Q: What does ML-r2SCAN+rVV10 with HSE06 band edges give for SrZrN2(10-14) on top of MgAl2O4(111)?
A: The valence band offset ΔE_v (positive if lower in the substrate) is 2.8 eV.

Q: What does ML-r2SCAN+rVV10 with HSE06 band edges give for XeF4(10-2) on top of Ge(110), fit 4?
A: The valence band offset ΔE_v (positive if lower in the substrate) is -2.6 eV.

Q: What does ML-r2SCAN+rVV10 with HSE06 band edges give for LiRhO2(0001) on top of Li2AgSb(110)?
A: The valence band offset ΔE_v (positive if lower in the substrate) is -2.8 eV.

Q: What does ML-r2SCAN+rVV10 with HSE06 band edges give for TmNiSb(110) on top of Si(111), fit 2 (remark: 4f levels left out)?
A: The valence band offset ΔE_v (positive if lower in the substrate) is 0.4 eV.

Q: What does ML-r2SCAN+rVV10 with HSE06 band edges give for BiI3(0001) on top of MoSe2(0001)?
A: The valence band offset ΔE_v (positive if lower in the substrate) is -1.3 eV.

Q: What does ML-r2SCAN+rVV10 with HSE06 band edges give for Ba2ZnO3(001) on top of cubic GeTe(100)?
A: The valence band offset ΔE_v (positive if lower in the substrate) is -3.0 eV.

Task: estimate the ML-r2SCAN+rVV10 with HSE06 band edges result for NdSF(001) on top of ZnSe(110) (remark: 4f levels left out).
Answer: valence band offset ΔE_v (positive if lower in the substrate) -1.2 eV

Q: What does ML-r2SCAN+rVV10 with HSE06 band edges give for P42/nmc ZrO2(001) on P63/mmc WSe2(0001)?
A: The valence band offset ΔE_v (positive if lower in the substrate) is -3.7 eV.

Task: estimate the ML-r2SCAN+rVV10 with HSE06 band edges result for LiCl(100) on top of Ba2SnO4(001).
Answer: valence band offset ΔE_v (positive if lower in the substrate) -1.0 eV

Task: estimate the ML-r2SCAN+rVV10 with HSE06 band edges result for CdF2(111) on top of ScAlN2(010) [wurtzite (10-10)].
Answer: valence band offset ΔE_v (positive if lower in the substrate) -3.6 eV

Task: estimate the ML-r2SCAN+rVV10 with HSE06 band edges result for SrZnF4(001) on top of K2HgO2(001), fit 2.
Answer: valence band offset ΔE_v (positive if lower in the substrate) -4.8 eV

Q: What does ML-r2SCAN+rVV10 with HSE06 band edges give for TlCl(100) on top of NaInS2(10-14)?
A: The valence band offset ΔE_v (positive if lower in the substrate) is 0.5 eV.

Q: What does ML-r2SCAN+rVV10 with HSE06 band edges give for MgNb2O6(010) on top of rhombohedral LaAlO3(10-14)?
A: The valence band offset ΔE_v (positive if lower in the substrate) is -0.6 eV.

Task: estimate the ML-r2SCAN+rVV10 with HSE06 band edges result for Pm-3m CsPbCl3(100) on Pm-3m CsCl(110).
Answer: valence band offset ΔE_v (positive if lower in the substrate) 2.5 eV

Task: estimate the ML-r2SCAN+rVV10 with HSE06 band edges result for CeO2(111) on top of ZnSiN2(010).
Answer: valence band offset ΔE_v (positive if lower in the substrate) -1.1 eV

Task: estimate the ML-r2SCAN+rVV10 with HSE06 band edges result for NaErS2(0001) on top of SiO2(001) [P41212] (remark: 4f levels left out).
Answer: valence band offset ΔE_v (positive if lower in the substrate) 3.2 eV

Task: estimate the ML-r2SCAN+rVV10 with HSE06 band edges result for I-4 Cu2ZnSnS4(001) on I4/mmm Tb2O2Te(101) (remark: 4f levels left out).
Answer: valence band offset ΔE_v (positive if lower in the substrate) -0.4 eV

Task: estimate the ML-r2SCAN+rVV10 with HSE06 band edges result for Na2O(110) on top of KErTe2(10-14) (remark: 4f levels left out).
Answer: valence band offset ΔE_v (positive if lower in the substrate) -2.3 eV

Q: What does ML-r2SCAN+rVV10 with HSE06 band edges give for CuScO2(11-22) on top of trigonal SiO2(10-10)?
A: The valence band offset ΔE_v (positive if lower in the substrate) is 3.1 eV.

Task: estimate the ML-r2SCAN+rVV10 with HSE06 band edges result for cubic C(100) on top of AgTcO4(101), fit 2.
Answer: valence band offset ΔE_v (positive if lower in the substrate) 0.9 eV

Q: What does ML-r2SCAN+rVV10 with HSE06 band edges give for Cs2PtC2(11-20) on top of CaMoO4(001)?
A: The valence band offset ΔE_v (positive if lower in the substrate) is 4.4 eV.

Q: What does ML-r2SCAN+rVV10 with HSE06 band edges give for BaMg2As2(0001) on top of Y3TaO7(100)?
A: The valence band offset ΔE_v (positive if lower in the substrate) is 3.2 eV.

Q: What does ML-r2SCAN+rVV10 with HSE06 band edges give for I4/mmm Ba2ZnN2(001) on Pmn21 AgCu2PS4(010)?
A: The valence band offset ΔE_v (positive if lower in the substrate) is 1.7 eV.

Q: What does ML-r2SCAN+rVV10 with HSE06 band edges give for Cmc21 SrBi2Ta2O9(110) on Cmc21 BaMgF4(010)?
A: The valence band offset ΔE_v (positive if lower in the substrate) is 3.0 eV.